KBaBr2F [P21/m] was studied in ML-r²SCAN+rVV10 shifted to the HSE06 gap, where its reciprocal dispersive power equals 39.4.
C8H3B2Br4MgO3 [P-1] was studied in ML-r²SCAN+rVV10 shifted to the HSE06 gap, where its reciprocal dispersive power equals 18.1.
Nd2O2S (neodymium oxysulfide) [P-3m1] was studied in ML-r²SCAN shifted to the HSE06 gap, where its reciprocal dispersive power equals 27.3.
Within ML-r²SCAN shifted to the HSE06 gap, BaMgCuP2O8 [R3] is found to have a reciprocal dispersive power of 42.6.
MgMoO4 (magnesium molybdate) [P2/c] was studied in ML-r²SCAN shifted to the HSE06 gap, where its reciprocal dispersive power equals 18.4.
KSrYI6 [P21/c] was studied in ML-r²SCAN+rVV10 shifted to the HSE06 gap, where its reciprocal dispersive power equals 20.3.
Y6Bi17HfO36 [P-1] was studied in ML-r²SCAN shifted to the HSE06 gap, where its reciprocal dispersive power equals 12.4.
Within ML-r²SCAN+U shifted to the HSE06 gap, Ti4O2(O3)(AsO4)3(O2)2 [Cmm2] is found to have a reciprocal dispersive power of 19.1.
Al2TiI2Br6 [C2/m] was studied in ML-r²SCAN+U+rVV10 shifted to the HSE06 gap, where its reciprocal dispersive power equals 27.5.
C24H16F4Ag2FeBr8 [P-1] was studied in ML-r²SCAN+rVV10 shifted to the HSE06 gap, where its reciprocal dispersive power equals 25.9.
C7F10O4Se2 [Cc] was studied in ML-r²SCAN+rVV10 shifted to the HSE06 gap, where its reciprocal dispersive power equals 22.1.
Within ML-r²SCAN+rVV10 shifted to the HSE06 gap, NaTbI4 [P2/m] is found to have a reciprocal dispersive power of 17.4.
K2CeHg3As3Cl4F23 [C2/m] was studied in ML-r²SCAN+rVV10 shifted to the HSE06 gap, where its reciprocal dispersive power equals 17.6.
Within ML-r²SCAN shifted to the HSE06 gap, NaLiNpAgF10 [Fm-3m] is found to have a reciprocal dispersive power of 9.1.
Rb7Ba5Sb7MoO29 [P3] was studied in ML-r²SCAN shifted to the HSE06 gap, where its reciprocal dispersive power equals 31.8.
Sn6H4O5F4 [I4mm] was studied in ML-r²SCAN+rVV10 shifted to the HSE06 gap, where its reciprocal dispersive power equals 18.8.
Within ML-r²SCAN shifted to the HSE06 gap with spin–orbit coupling, K3Rb3PbCl8 [R-3m] is found to have a reciprocal dispersive power of 28.9.
Within ML-r²SCAN+U shifted to the HSE06 gap, NiMn2Ti3(AsO4)6 [R3] is found to have a reciprocal dispersive power of 24.2.
RbGaCl4 (rubidium tetrachlorogallate) [Imm2] was studied in ML-r²SCAN+rVV10 shifted to the HSE06 gap, where its reciprocal dispersive power equals 46.6.
Within ML-r²SCAN+rVV10 shifted to the HSE06 gap, PrMg12ScSb3H2Br19 [Cmm2] is found to have a reciprocal dispersive power of 9.7.
Within ML-r²SCAN shifted to the HSE06 gap, RbSiH5 [Ima2] is found to have a reciprocal dispersive power of 24.6.
Within ML-r²SCAN shifted to the HSE06 gap, MgSF6 [P-1] is found to have a reciprocal dispersive power of 45.9.
Within ML-r²SCAN+rVV10 shifted to the HSE06 gap, LiRb2SrBr5 [Cmc21] is found to have a reciprocal dispersive power of 38.5.
NH4Be2(GaO3)F2 [R3] was studied in ML-r²SCAN+rVV10 shifted to the HSE06 gap, where its reciprocal dispersive power equals 82.
KSnBrF2 [P21/m] was studied in ML-r²SCAN+rVV10 shifted to the HSE06 gap, where its reciprocal dispersive power equals 18.7.
Rb3Ga2BiO6 [C2/m] was studied in ML-r²SCAN shifted to the HSE06 gap with spin–orbit coupling, where its reciprocal dispersive power equals 19.1.
Within ML-r²SCAN+rVV10 shifted to the HSE06 gap, C6H6AuNO2 [P21/c] is found to have a reciprocal dispersive power of 18.1.
MnPt3O8 [R-3m] was studied in ML-r²SCAN shifted to the HSE06 gap, where its reciprocal dispersive power equals 11.3.
FrNaPdF6 [P3m1] was studied in ML-r²SCAN shifted to the HSE06 gap, where its reciprocal dispersive power equals 34.8.
Within ML-r²SCAN shifted to the HSE06 gap, Fr3CsSbAs3H16 [Fdd2] is found to have a reciprocal dispersive power of 12.7.
Cs2AcIO6 [Fm-3m] was studied in ML-r²SCAN shifted to the HSE06 gap, where its reciprocal dispersive power equals 44.3.
Within ML-r²SCAN shifted to the HSE06 gap, ZnMn2O4 (zinc manganite) [P2] is found to have a reciprocal dispersive power of 10.1.